ML-r²SCAN with HSE06 band edges predicts that diamond(110) contacted by RhPb (remark: this method failed a lab check) has an electron barrier of 4.09 eV.
ML-DD-RSH-CAM predicts that an O-site vacancy (V_O) in NiGa2O4 (nickel gallium oxide) (P2_1/m) (remark: further charges may be stable) has a transition level above valence band (+1/0) of 3.46 eV.